Estimated by a model fitted to DFT

ML-r²SCAN+rVV10 predicts that a CoGe2(111)/CuAl2(101) junction has a work of separation of 2.23 J/m².

ML-r²SCAN+rVV10 predicts that Fm-3m Pd(110) on P-3m1 Tm2O2S(0001) (remark: this method failed a lab check: work of separation) has a work of separation of 1.46 J/m².

ML-r²SCAN+rVV10 predicts that a ThOS(001)/BaSnO3(110) junction has a work of separation of 1.48 J/m².

ML-r²SCAN+rVV10 predicts that P63/mmc WSe2(0001) on F-43m BP(111)A has a work of separation of 0.68 J/m².

ML-r²SCAN+rVV10 predicts that a Pd7Se2(001)/LiTl(100) junction has a work of separation of 2.25 J/m².

ML-r²SCAN+rVV10 predicts that a ZnSiN2(010)/NiSi3P4(100) junction has a work of separation of 1.57 J/m².

ML-r²SCAN+rVV10 gives a NdSb(100)/Al(110) junction a work of separation of 1.09 J/m².

ML-r²SCAN+rVV10 predicts that a GdGaO3(001)/BaF2(111) junction has a work of separation of 1.2 J/m².

ML-r²SCAN+rVV10 predicts that a ZnIn2Se4(001)/Ba3In2O6(001) junction has a work of separation of 0.92 J/m².

ML-r²SCAN+rVV10 gives a TaAs(001)/Pd3S(111) junction a work of separation of 4.09 J/m².

ML-r²SCAN+rVV10 gives a LaZn(100)/CsS(010) junction (remark: this method failed a lab check: work of separation) a work of separation of 1.53 J/m².

ML-r²SCAN+rVV10 predicts that Pnma PdSi(101) on P6/mmm ThNi2(0001) has a work of separation of 3.49 J/m².